# ML estimates for real and hypothetical materials

Formula, Space group, Theory, Splitting of the top two valence bands [eV]
ErBa2InO5, Ima2, ML-r2SCAN, 0.29
NLu2S4, "C2221, orthorhombic", ML-r2SCAN, 0.01
CdZn2OS2, "Cmc21, orthorhombic", ML-r2SCAN+rVV10, 0.01
TiRb2Br2Cl4, "I4/mmm, tetragonal", ML-r2SCAN+rVV10, 0.01
AgAsO2F2, "C2/c, monoclinic", ML-r2SCAN, 0.05
RbInSe2O8, "P-3, trigonal", ML-r2SCAN, 0.00
Tb6Ba5O14, "Pnnm, orthorhombic", ML-r2SCAN, 0.00
BiNa2CsBr6, "R3, rhombohedral", ML-r2SCAN+rVV10, 0.27
Mg8Li3P4HO16, "R3m, rhombohedral", ML-r2SCAN, 0.04
V3Po2Pb3Cl27F2, "P-1, triclinic", ML-r2SCAN+rVV10, 0.03
Ba3Y4PtF22, P-1, ML-r2SCAN, 0.02
LiCaCuGeSe4, I-4, ML-r2SCAN+rVV10, 0.39
AgIO4, "Pnma, orthorhombic", ML-r2SCAN, 0.00
Pb2O5S, "C2/m, monoclinic", ML-r2SCAN, 0.21
Ca(OH)2, P-3m1, ML-r2SCAN+rVV10, 0.01
CsTlCaBr4, C2/m, ML-r2SCAN+rVV10, 0.11